ML estimates for materials that may not exist (not simulated directly):

Calculations on O6 Ta1 Tb1 Zn2 in I4/m, No. 87 with ML-GW (G0W0 from r²SCAN) (remark: 4f levels left out) yield a predicted energy band gap of 5.3 eV.

Calculations on As5SbO8 in P21 with ML-HSE06 yield a predicted energy band gap of 4.0 eV.

Calculations on MgIn$_{2}$Sb$_{2}$ in Cmc2$_{1}$, no. 36 with ML-HSE06 yield a predicted energy band gap of 0.0 eV.

With ML-HSE06, we obtain for LaCoHf2N4 in Cmcm a predicted energy band gap of 0.0 eV.

Calculations on Cd$_{15}$Zn$_{16}$GaPTe$_{31}$ in Cm, no. 8 with ML-HSEsol yield a predicted energy band gap of 1.5 eV.

With ML-HSE06, we obtain for Y$_{2}$ZnO$_{4}$ in I4/mmm, no. 139 a predicted energy band gap of 2.4 eV.

Calculations on La$_{2}$ZnSiO$_{6}$ in C2, no. 5 with ML-HSE06 yield a predicted energy band gap of 5.1 eV.

Calculations on GeSi$_{11}$C$_{12}$ in Pm, no. 6 with ML-DD-r²SCANH with spin-orbit coupling yield a predicted energy band gap of 3.4 eV.

With ML-HSE06, we obtain for SnInGaO$_{4}$ in Imma, no. 74 a predicted energy band gap of 1.5 eV.

With ML-DD-r²SCANH with spin-orbit coupling, we obtain for Cd$_{7}$HgAuBr$_{17}$ in P2$_{1}$, no. 4 a predicted energy band gap of 3.3 eV.

With ML-DD-r²SCANH with spin-orbit coupling, we obtain for Ca$_{21}$Cd$_{3}$Sn$_{8}$O$_{32}$ in P-1, no. 2 a predicted energy band gap of 2.5 eV.

Calculations on Sm$_{2}$Bi$_{2}$O$_{7}$ in P3$_{1}$21, no. 152 with ML-G0W0 with spin-orbit coupling (remark: 4f levels left out) yield a predicted energy band gap of 2.0 eV.

Calculations on C$_{4}$H$_{12}$F$_{6}$Ba$_{10}$Ge in P-1, no. 2 with ML-HSE06 yield a predicted energy band gap of 2.4 eV.

Calculations on Ba$_{2}$MnAlTe$_{5}$ in Cmc2$_{1}$, no. 36 with ML-HSE06 yield a predicted energy band gap of 0.0 eV.

Calculations on NaRb(O2)Cl in Cm with ML-HSE06 yield a predicted energy band gap of 2.6 eV.

With ML-HSE06, we obtain for CuCrPd$_{2}$O$_{6}$ in C2/c, no. 15 a predicted energy band gap of 1.1 eV.